A fitted model's guesses for possibly hypothetical materials

Q: What does ML-r2SCAN+rVV10 give for rhombohedral yttrium indium nitride YIn4N5 (space group R-3m, No. 166) (300 K)?
A: The kL (no isotope scattering) is 13.0 W m⁻¹ K⁻¹.

Task: estimate the ML-r2SCAN with HSE06's shift result for Ge0.69Lu0.2Hf0.11O1.552N0.232 glass (remark: a learned potential made the glass; this method failed a lab check).
Answer: predicted Tauc-plot optical bandgap 4.04 eV